Estimates, from a fitted model

# ML-estimated band gap [eV]; ML-estimated total thermal conductivity [W/(m K)]; ML-estimated volume per atom [Å^3]; ML-estimated formation enthalpy [eV/atom]; ML-estimated low-frequency dielectric constant
RbHo0.57Te2Sb0.43: 1.1, 0.53, 36.8, -1.10, 19.0
Ca₃Cu₂Sc₂S₂Se₅: 1.7, 1.64, 21.6, -1.74, 16.8
CdAg₂I₄: 3.1, 0.328, 36.6, -0.52, 6.6
Nb0.25Ta0.75BiO4: 3.1, 1.20, 13.58, -2.30, 70
C₂Se₂NCl₃: 2.8, 1.49, 23.0, 0.10, 5.1
Tl₂PdS₂: 0.74, 1.07, 23.4, -0.39, 35.9
Zr₄BTeWO₇: 1.4, 2.91, 14.10, -2.82, 17.7
Ti₀.₀₅Mo₀.₉₅S₂: 1.8, 52, 17.63, -0.99, 12.9
In3AlCuSe7: 1.4, 1.53, 26.0, -0.70, 10.9
PbTl2Se4: 0.8, 0.489, 28.8, -0.29, 38.6
La₂CdSe₄: 1.9, 1.25, 27.9, -1.81, 16.1
BaCu₂F₂: 3.0, 7.9, 17.27, -2.08, 10.4
Rb₃Lu₀.₆Er₂.₄P₄S₁₆: 2.9, 0.93, 25.6, -1.26, 9.7
In₄Ni₂Te₇: 0.71, 1.54, 30.0, -0.35, 16.1
Rb2Na2BeTl2O6: 2.2, 1.41, 16.09, -1.55, 10.6
CdO₁₀Sm₂Ti₃: 3.2, 1.35, 12.09, -3.27, 51